Machine-learning estimates, not calculations

estimated r2SCAN+rVV10 run on film of Sn(100) on anti-CdI2-structured Nb2C(01−12) (remark: this method has passed no lab check, and failed one on pairs that react) finished: work of separation = 2.5 J/m²
estimated r2SCAN+rVV10 run on TiW(111) [bcc (111)] on Ni2In3(0001) finished: work of separation = 4 J/m²